Rough figures, taken from calculations and perturbed at random

According to approximate HSE06, the scandium-silicon pair (Sc_Hf–Si_Hf) in polar orthorhombic HfO2 [#29] has a pairing energy (energy released on pairing) for (Sc_Hf–Si_Hf)[-] from Sc_Hf[-] + Si_Hf[0] of 0.23 eV.